ML-r2SCANh gives BaSrTi₄O₁₀ [P2₁] (remark: without LO-TO splitting) a top optical phonon of 884 cm-1.

ML-r2SCAN+rVV10 predicts that K3BiSb2HS7 [P-1] (remark: without LO-TO splitting) has a top optical phonon of 1899 cm-1.

ML-r²SCAN predicts that SrCa₂Ti₁₂Cu₆Ni₃O₃₆ [Cc] (remark: without LO-TO splitting) has a top optical phonon of 788 cm-1.

ML-r2SCAN+U gives orthorhombic perovskite scandium chromite (remark: without LO-TO splitting) a top optical phonon of 713 cm-1.

ML-r²SCAN gives Ba₃Sb₃WO₁₂ [P2₁] (remark: without LO-TO splitting) a top optical phonon of 799 cm-1.

ML-r²SCAN gives Ra2IrNbN6 [C2/m] (remark: without LO-TO splitting) a top optical phonon of 1384 cm-1.

ML-r²SCAN predicts that Ti₃NbSb [P4/mmm] (remark: without LO-TO splitting) has a top optical phonon of 290 cm-1.

ML-PBEsol+U predicts that InGaTiF₆ [C2] (remark: without LO-TO splitting) has a top optical phonon of 550 cm-1.

ML-r2SCAN+rVV10 predicts that BaBiAuAlSe₂ [Cmcm] (remark: without LO-TO splitting) has a top optical phonon of 335 cm-1.

ML-r²SCAN gives MgBAsO₅ [P2₁/c] (remark: without LO-TO splitting) a top optical phonon of 1116 cm-1.

ML-r2SCANh gives Li₃Mg₂F₇ [Cmc2₁] (remark: without LO-TO splitting) a top optical phonon of 601 cm-1.

ML-r2SCAN+rVV10 predicts that C₂TeSe₂ [C2/m] (remark: without LO-TO splitting) has a top optical phonon of 1831 cm-1.

ML-r²SCAN predicts that CaZnSi2O6 [Pc] (remark: without LO-TO splitting) has a top optical phonon of 1078 cm-1.

ML-r²SCAN predicts that Ga₂TaO₅ [I4/m] (remark: without LO-TO splitting) has a top optical phonon of 854 cm-1.

ML-r²SCAN gives Zr₅CuSi₃ [P6₃/mcm] (remark: without LO-TO splitting) a top optical phonon of 352 cm-1.

ML-r2SCANh gives ZnInAlO₄ [Cmcm] (remark: without LO-TO splitting) a top optical phonon of 812 cm-1.

ML-r2SCAN+rVV10 predicts that As₂Te₂S [C2/m] (remark: without LO-TO splitting) has a top optical phonon of 312 cm-1.

ML-r²SCAN predicts that K₃Sc₃Zn₁₂NiO₂₀ [P1] (remark: without LO-TO splitting) has a top optical phonon of 665 cm-1.

ML-r2SCAN+rVV10 gives SrHo₂Se₄ [P2/m] (remark: without LO-TO splitting) a top optical phonon of 203 cm-1.

ML-r2SCAN+rVV10 predicts that Ba₄Y₄Ag₂S₁₁ [P3̄m1] (remark: without LO-TO splitting) has a top optical phonon of 330 cm-1.

ML-r2SCAN+rVV10 gives silver molybdate [I4̄2m] (remark: without LO-TO splitting) a top optical phonon of 859 cm-1.

ML-r2SCAN+rVV10 predicts that Cs₂SeI₆ [Fm3̄m] (remark: without LO-TO splitting) has a top optical phonon of 167 cm-1.

ML-r²SCAN predicts that Mg₃Cu₂SnBi₃O₁₄ [P3m1] (remark: without LO-TO splitting) has a top optical phonon of 646 cm-1.

ML-r²SCAN predicts that Sr₂₁Eu₂O₂₄ [P2/m] (remark: without LO-TO splitting) has a top optical phonon of 467 cm-1.